# Neural-network predictions for possibly hypothetical materials (not calculations)

With ML-r2SCAN with hybrid band edges, we obtain for the amorphous Ru0.6Mg0.4O1.6/single-layer WS2 heterojunction (remark: a learned potential made the glass; this method failed a lab check) a CBO (barrier for electrons) of 0.57 eV.

Calculations on amorphous Hf58Nb33Al9 oxynitride with 76% N with ML-r2SCAN (remark: a learned potential made the glass) yield a static dielectric constant of 27.0.

Calculations on non-crystalline SnO2-Ga2O3-P2O5-HfO2 (21.5 mol% Ga2O3, 7.6 mol% HfO2 and 5.1 mol% P2O5, balance SnO2) with ML-r2SCAN+rVV10 (remark: a learned potential made the glass) yield an energy of formation from the elements of -2.00 eV/atom.

With ML-HSE06 + spin-orbit coupling, we obtain for In0.1875Al0.625Ga0.1875As/Al0.6875Ga0.3125As0.25Sb0.75 on GaAs(110) (remark: this method failed a lab check) a conduction band offset (Al0.6875Ga0.3125As0.25Sb0.75 relative to In0.1875Al0.625Ga0.1875As) of -0.23 eV.

Calculations on a neutral Au vacancy in CaAu3In3 [Pmmn] (Au-rich) with ML-r2SCAN yield a defect formation energy of 0.85 eV.

Calculations on a hexagonal V2AlC (10-10)/rhombohedral double perovskite Ba2BiSbO6 (01-12) junction with ML-r2SCAN+rVV10 (remark: this method failed a lab check) yield a work of separation per unit area of 1.22 J m⁻².

Calculations on non-crystalline BaO/Al2O3-doped WO3 (14 mol% BaO and 7.5 mol% Al2O3) with ML-r2SCAN with HSE06's shift (remark: a learned potential made the glass; this method failed a lab check) yield a predicted Tauc bandgap Eg of 4.25 eV.

Calculations on Sn(100) on PbO(001) (litharge structure) with ML-r2SCAN+rVV10 with HSE06 band edges yield an electron injection barrier of 1.00 eV.